Please note that all values here are machine-learned estimates of the indicated method's results, not actual calculations or measurements. Some random noise has been added.

Within estimated r2SCAN+rVV10, the work of separation after relaxation for the Pd(001)/CrB-type VB(101) interface with 3.0e14 Cl atoms per square centimetre (remark: this method has passed no lab check, and failed one on pairs that react) comes to about 2.58 J/m².
In estimated r2SCAN, the work of separation after relaxation associated with Nb(110)/tetragonal zirconia-type HfO2(101) with O at an areal density of 8.9 nm^-2 between film and substrate (remark: not checked against measurements) is 1.2 J/m2.
As for Ag(001) on MgF2(100) (rutile structure) with Al at 2/3 monolayer coverage between them (remark: this method failed a lab check: a work of adhesion's change between two substrates), the work of separation (relaxed, with the impurity staying on whichever surface gives the lower energy) with estimated r2SCAN+rVV10 comes out at about 0.3 J/m2.
We consider an interface holding Mg at an areal density of 5.8 nm^-2 between Mg(0001) and YOF(0001) (rhombohedral oxyfluoride structure) (remark: this method failed a lab check: a work of adhesion's change between two substrates), for which the estimated r2SCAN+rVV10 relaxed interfacial work of separation is 0.6 J/m2.
For a layer of Pt(111) on a substrate of RuO2(100) (rutile structure) with H impurities at 8.7e14 cm⁻² sandwiched between them (remark: this method has passed no lab check, and failed one on pairs that react), we find the estimated r2SCAN+rVV10 impurity-modified work of separation to be about 1.53 J/m2.
We consider the Ag(111)/rutile-type IrO2(110) junction incorporating C at an areal density of 7.9 nm^-2 (remark: this method has passed no lab check, and failed one on pairs that react), for which the estimated r2SCAN+rVV10 relaxed film-substrate work of separation is 0.7 J/m2.
In this work, the relaxed work of separation (cost per unit area of detaching the film, with the impurity on the more favourable face) for rock salt-type TaN(110) coated with K(110), with 6.5 atoms of Cr per square nanometre at the boundary (remark: this method has passed no lab check, and failed one on pairs that react) at the estimated r2SCAN+rVV10 level is about 1.0 J/m².
The estimated r2SCAN+rVV10 result for the relaxed work of separation of a layer of Pt(001) on a substrate of WO3(001) (monoclinic tungsten trioxide structure) with N at an areal density of 2.8 nm^-2 sandwiched between them (remark: this method failed a lab check: a work of adhesion's change between two substrates) is about 0.55 J/m2.
With exchange and correlation described by estimated r2SCAN, the relaxed interfacial work of separation for the interface between CoAl(110) and ZrO2(-111) (baddeleyite structure) containing O at a coverage of 0.58 ML (remark: not checked against measurements) is 0.7 J/m².
With the estimated r2SCAN+rVV10 functional, the work of separation (relaxed, with the impurity staying on whichever surface gives the lower energy) for K(110)/N-ended ε-Fe2N-type Ta2N(0001) with 8.3e14 B atoms per square centimetre between film and substrate (remark: this method has passed no lab check, and failed one on pairs that react) works out to 1.2 J/m2.
For the interface between In(101) and Mo-ended SrMoO3(001) (cubic perovskite structure) containing 7.6e14 C atoms per square centimetre (remark: not checked against measurements), the estimated r2SCAN work of separation after relaxation is 0.31 J/m2.
